Estimated by a model fitted to DFT

Task: estimate the ML-estimated HSE06 result for the S-on-C substitution immediately neighbouring the Co_i defect in 4H-SiC in P63mc (remark: shallow levels aren't counted).
Answer: transition level below conduction band (+1/0) 0.3 eV

Task: estimate the estimated HSE06 result for aluminum at a germanium site paired with an Y_Si substitution in SiGe, ordered as zinc blende (the real alloy is random) (remark: shallow levels aren't counted).
Answer: 0/-1 level, VBM-referenced 0.53 eV